Estimated by a model fitted to DFT

## film of Pm$\bar{3}$m BaMoO$_{3}$(111) on Im$\bar{3}$m Na(100)
surrogate r²SCAN+rVV10 results
W$_{sep}$: 0.92 J/m2

## film of Fm$\bar{3}$m NdTe(100) on P6$_{3}$mc CdS(11$\bar{2}$0)
surrogate r²SCAN+rVV10 results
remark: this method failed a lab check: work of separation
W$_{sep}$: 0.76 J/m2

## P63/mmc Ru(0001) on P42/mnm SnO2(100)
surrogate r²SCAN+rVV10 results
remark: this method failed a lab check: work of separation
W$_{sep}$: 2.08 J/m2

## Fd-3m LuRh2(100) on Pm-3m ZrRh3(100)
surrogate r²SCAN+rVV10 results
W$_{sep}$: 3.83 J/m2

## film of P6$_{3}$/mmc Ru(10$\bar{1}$1) on I4$_{1}$/a CaZnF$_{4}$(101)
surrogate r²SCAN+rVV10 results
remark: this method failed a lab check: work of separation
W$_{sep}$: 1.19 J/m2

## film of R32 Ni$_{3}$Se$_{2}$(10$\bar{1}$1) on P4$_{2}$/mnm CrO$_{2}$(100)
surrogate r²SCAN+rVV10 results
W$_{sep}$: 0.88 J/m2

## film of P6$_{3}$/mmc Zr(0001) on Pm$\bar{3}$m YMg(100)
surrogate r²SCAN+rVV10 results
W$_{sep}$: 2.49 J/m2

## film of Pbam PbZrO$_{3}$(001) on R$\bar{3}$m CuGaO$_{2}$(01$\bar{1}$2)
surrogate r²SCAN+rVV10 results
W$_{sep}$: 1.68 J/m2

## film of C2/c Cu$_{6}$Sn$_{5}$(001) on Fm$\bar{3}$m TiN(100)
surrogate r²SCAN+rVV10 results
W$_{sep}$: 1.18 J/m2

## film of I4$_{1}$/amd ThCl$_{4}$(001) on R$\bar{3}$m KSmS$_{2}$(10$\bar{1}$4)
surrogate r²SCAN+rVV10 results
W$_{sep}$: 0.56 J/m2

## interface between CuZn(110) and LaInO$_{3}$(001)
surrogate r²SCAN+rVV10 results
remark: this method failed a lab check: a work of adhesion's change between two substrates
W$_{sep}$: 1.38 J/m2

## Pnma PtSi(011) on C2/c Cu6Sn5(001)
surrogate r²SCAN+rVV10 results
W$_{sep}$: 2.07 J/m2

## Im-3m Na(110) on Pm-3m NiAl(110)
surrogate r²SCAN+rVV10 results
W$_{sep}$: 1.33 J/m2

## film of P4$_{2}$/nmc HfO$_{2}$(001) on F$\bar{4}$3m CdSe(110)
surrogate r²SCAN+rVV10 results
W$_{sep}$: 0.56 J/m2

## interface between Ag(111) and TiSi(210)
surrogate r²SCAN+rVV10 results
remark: this method has passed no lab check, and failed one on pairs that react
W$_{sep}$: 1.99 J/m2

## film of Fm$\bar{3}$m Al(111) on Fm$\bar{3}$m KF(100)
surrogate r²SCAN+rVV10 results
remark: this method failed a lab check: work of separation
W$_{sep}$: 0.32 J/m2

## film of Fd$\bar{3}$m YNi$_{2}$(111) on Fm$\bar{3}$m CdF$_{2}$(111)
surrogate r²SCAN+rVV10 results
remark: this method failed a lab check: work of separation
W$_{sep}$: 2.22 J/m2

## interface between Ru(0001) and rutile-structured GeO$_{2}$(101)
surrogate r²SCAN+rVV10 results
remark: this method failed a lab check: a work of adhesion's change between two substrates
W$_{sep}$: 2.09 J/m2

## film of Fm$\bar{3}$m NbC(100) on Pm$\bar{3}$m LaAlO$_{3}$(110)
surrogate r²SCAN+rVV10 results
remark: this method failed a lab check: work of separation
W$_{sep}$: 1.34 J/m2

## Fm-3m Co2FeSi(110) on Cc Cu2SnS3(010)
surrogate r²SCAN+rVV10 results
remark: this method failed a lab check: work of separation
W$_{sep}$: 2.5 J/m2

## film of Im$\bar{3}$m W(110) on R$\bar{3}$c InBO$_{3}$(10$\bar{1}$1)
surrogate r²SCAN+rVV10 results
remark: this method failed a lab check: work of separation
W$_{sep}$: 1.61 J/m2

## interface between Co(0001) and PbWO$_{4}$(001)
surrogate r²SCAN+rVV10 results
remark: this method failed a lab check: a work of adhesion's change between two substrates
W$_{sep}$: 0.88 J/m2

## film of Fm$\bar{3}$m Mg$_{2}$Sn(110) on R$\bar{3}$m NaHF$_{2}$(01$\bar{1}$2)
surrogate r²SCAN+rVV10 results
W$_{sep}$: 0.7 J/m2

## film of P$\bar{3}$m1 Mg$_{3}$Nb$_{6}$O$_{11}$(11$\bar{2}$0) on Fd$\bar{3}$m Ca$_{2}$Ta$_{2}$O$_{7}$(110)
surrogate r²SCAN+rVV10 results
W$_{sep}$: 1.81 J/m2

## Pm-3m HfRu(100) on I4/mcm Fe2B(001)
surrogate r²SCAN+rVV10 results
W$_{sep}$: 4.74 J/m2

## film of Pm$\bar{3}$m LaZn(110) on C2/c ZnSiO$_{3}$(100)
surrogate r²SCAN+rVV10 results
remark: this method failed a lab check: work of separation
W$_{sep}$: 2.67 J/m2

## film of I4/mmm OsAl$_{2}$(101) on Fm$\bar{3}$m CrN(100)
surrogate r²SCAN+rVV10 results
W$_{sep}$: 2.47 J/m2

## Fd-3m Si(100) on P21/m TiS3(001)
surrogate r²SCAN+rVV10 results
W$_{sep}$: 1.36 J/m2

## film of Pmmn Ag$_{3}$Sn(100) on Fm$\bar{3}$m NbN(100)
surrogate r²SCAN+rVV10 results
W$_{sep}$: 1.44 J/m2

## film of Pnma NiGe(101) on Pnma Cr$_{3}$C(011)
surrogate r²SCAN+rVV10 results
W$_{sep}$: 3.88 J/m2

## film of R32 Ni$_{3}$S$_{2}$(21$\bar{3}$1) on Im$\bar{3}$m W(111)
surrogate r²SCAN+rVV10 results
W$_{sep}$: 3.59 J/m2

## Pm-3m ZrIr3(100) on Cm InGa3N4(010) [wurtzite (11-20)]
surrogate r²SCAN+rVV10 results
remark: this method failed a lab check: work of separation
W$_{sep}$: 3.9 J/m2